Please note that all values here are machine-learned estimates of the indicated method's results, not actual calculations or measurements. Some random noise has been added.

For Sb on O's site next to interstitial Ni in cubic Sc2O3 (Ia-3), we find the ML-HSE binding energy (neutral pair from neutral constituents, energy cost of separating the pair) to be about 3.7 eV.
Note on the vacancy-nitrogen pair (V(N)–N(i)) in AlN (aluminium nitride): binding energy (positive if they attract) (between neutral defects) with ML-HSE is 9.2 eV.
Turning to the aluminum interstitial neighboring a sodium dopant on a scandium site in cubic Sc<sub>2</sub>O<sub>3</sub>, the ML-HSE binding energy E<sub>b</sub> for neutral pair from neutral constituents (isolated defects minus complex) amounts to 7.4 eV.
As for a pair made of phosphorus-site nitrogen and interstitial nickel in zinc-blende gallium(III) phosphide (F4̄3m), the pair binding energy (energy released on pairing) for neutral pair from neutral constituents with ML-HSE comes out at 0.7 eV.
Evaluating the binding energy (positive if they attract) (between neutral defects) for a nearest-neighbor O_C–Mn_Si pair in 4H-SiC with ML-HSE gives 2.6 eV.
This section concerns As on O's site next to Cl on O's site in rutile SnO2 (P42/mnm), whose binding energy (positive if they attract) (between neutral defects) in ML-HSE is 1.37 eV.
The ML-HSE prediction for the binding energy (positive if they attract) (between neutral defects) of an As-for-O substitution adjacent to W in an interstitial position in hexagonal lanthanum sesquioxide (P-3m1, no. 164) is 4.04 eV.
In the ML-HSE description of the nearest-neighbour configuration of an extra Ru atom on the monolayer and Au at a site normally held by Mo in single-layer MoS2, the pair stabilization energy (energy saved by combining two neutral defects into a neutral complex) is about 4.26 eV.
The ML-HSE pairing energy for neutral pair from neutral constituents (> 0 is attractive) for a Ta_{i}-O_{i} pair in tetragonal STO (I4/mcm) is about 4.6 eV.
For the C-Co pair (C(O)–Coᵢ) in antiferrodistortive TiSrO₃, the association energy (neutral defects, isolated defects minus complex) at the ML-HSE level of theory is 3.6 eV.
In the ML-HSE description of the (Sb_Ga + Mo_i) complex in 3C-gallium monophosphide, the pair binding energy (> 0 is attractive) for neutral defects is about 0.33 eV.
Applied to an antimony–carbon defect pair (Sb$_{N}$–C$_{N}$) in beta-silicon nitride, ML-HSE gives the pair binding energy for neutral defects (> 0 is attractive) as about 1.60 eV.
Density functional theory with ML-HSE puts the binding energy (positive if they attract) (between neutral defects) for tellurium incorporated on the carbon sublattice paired with yttrium incorporated on the silicon sublattice in 3C-SiC (F-43m) at 2.18 eV.
For a pair made of boron at an interstitial site and a chlorine dopant on an oxygen site (B(i)–Cl(O)) in theta-Al2O3, ML-HSE gives the binding energy (positive if they attract) (between neutral defects) as -0.90 eV.
Checked the ML-HSE pair binding energy for neutral pair from neutral constituents (positive if bound) for an O dopant on a Sb site complexed with the O interstitial in GaSb and got 1.59 eV.
For the Na–Sb complex (Na(Al)–Sb(Al)) in θ-aluminum(III) oxide, we find the ML-HSE binding energy Eb (neutral pair from neutral constituents, isolated defects minus complex) to be 7.22 eV.
The entry for the complex formed by a S vacancy defect and an interstitial C atom in zincblende zinc sulfide (No. 216) records the ML-HSE association energy for neutral pair from neutral constituents (energy cost of separating the pair) as 4.5 eV.
[ML-HSE] The complex binding energy for neutral defects (> 0 is attractive) for the Si_N–Hf_B center in h-BN (#194) is 4.2 eV.
